Estimates for ideal, clean interfaces

Mo(110) deposited on Ta2O5(111) | surrogate r²SCAN+rVV10 (remark: this method failed a lab check: a work of adhesion's change between two substrates) | work of separation: 1.88 J m-2
PtGe(001)/V2AlC(0001) | surrogate r²SCAN+rVV10 | work of separation: 3.73 J m-2
Pd7Se2(10-1)/LaN(100) | surrogate r²SCAN+rVV10 (remark: this method failed a lab check: work of separation) | work of separation: 1.93 J m-2
Sr3Ti2O7(001)/AgCuS(110) | surrogate r²SCAN+rVV10 | work of separation: 0.88 J m-2
TiAl3(101)/HfMo2(111) | surrogate r²SCAN+rVV10 | work of separation: 4.56 J m-2
YCu5(0001)/cubic C(100) | surrogate r²SCAN+rVV10 (remark: this method failed a lab check: work of separation) | work of separation: 3.48 J m-2
P-3m1 Sc2C(0001) on Fm-3m NaBr(100) | surrogate r²SCAN+rVV10 (remark: this method failed a lab check: work of separation) | work of separation: 0.51 J m-2
RhTe(10-10)/NiSb(0001) | surrogate r²SCAN+rVV10 | work of separation: 1.76 J m-2